Machine-learning estimates, not calculations

crystal, functional, remark, work of separation [J/m²]
Fm-3m Ac(111) grown on P4/nmm LaSF(001), ML-estimated r2SCAN+rVV10, this method failed a lab check: work of separation, 1.17
Fd-3m LiGa(100) grown on Fm-3m NaCl(100), ML-estimated r2SCAN+rVV10, this method failed a lab check: work of separation, 0.3
I41md TaAs(001) on Fm-3m Pb(100), ML-estimated r2SCAN+rVV10, -, 0.9
P-6m2 MoP(10-11) grown on P-62m SrAs(10-10), ML-estimated r2SCAN+rVV10, this method failed a lab check: work of separation, 2.16
P6₃mc CdS(10-10) grown on R-3m BaGeF₆(11-20), ML-estimated r2SCAN+rVV10, -, 0.31
P63/mmc Os(10-11) on Pnma Sr2Si(001), ML-estimated r2SCAN+rVV10, this method failed a lab check: work of separation, 2.98
P4/mbm Nb3B2(110) on I-42d SiO2(101), ML-estimated r2SCAN+rVV10, this method failed a lab check: work of separation, 2.87
Pm-3m CsPbBr₃(110) grown on Pnma LaInO₃(001), ML-estimated r2SCAN+rVV10, -, 0.75
Pm-3n Nb₃Au(100) grown on P2/c GdTaO₄(001), ML-estimated r2SCAN+rVV10, this method failed a lab check: work of separation, 2.5
P4/mmm NbRu(101) on Fm-3m Ir(100), ML-estimated r2SCAN+rVV10, -, 5.95
Fm-3m Cu(110) grown on Pnnm CrB₄(100), ML-estimated r2SCAN+rVV10, -, 3.71
Pm-3m TbHg(111) grown on P-3m1 Ti₂O(0001), ML-estimated r2SCAN+rVV10, -, 3.14
P-3m1 Ta₂C(01-11) grown on Fd-3m LaRh₂(100), ML-estimated r2SCAN+rVV10, -, 3.97
P-421c Pd4S(100) on P3121 Se(10-10), ML-estimated r2SCAN+rVV10, this method failed a lab check: work of separation, 1.99
R-3m NaScO₂(10-14) grown on F-43m InSb(110), ML-estimated r2SCAN+rVV10, -, 0.42
Bi(0001)/YF₃(111) interface, ML-estimated r2SCAN+rVV10, this method failed a lab check: a work of adhesion's change between two substrates, 0.28
P-3m1 La₂O₃(0001) grown on Cc Ga₂Se₃(010), ML-estimated r2SCAN+rVV10, -, 0.75
Pm-3m MgPd(111) on P-3m1 Co2AlSi2(0001), ML-estimated r2SCAN+rVV10, -, 2.98
F-43m CdTe(110) grown on I-4 BAsO₄(100), ML-estimated r2SCAN+rVV10, -, 0.4
P6₃/mmc V₂GaC(0001) grown on Cmcm AgCuS(001), ML-estimated r2SCAN+rVV10, this method failed a lab check: work of separation, 3.37
P63/mmc Ti2GaN(0001) on Pmmn Cu3Al(100), ML-estimated r2SCAN+rVV10, -, 4.31
Tl(0001)/MoSi-terminated Mo₃Si(001) interface, ML-estimated r2SCAN+rVV10, "this method has passed no lab check, and failed one on pairs that react", 1.64
P4/nmm LaCuOSe(101) on Pnma Sr2Ge(010), ML-estimated r2SCAN+rVV10, -, 1.31
Fm-3m Pt(111) grown on I4/mcm KInTe₂(211), ML-estimated r2SCAN+rVV10, this method failed a lab check: work of separation, 1.48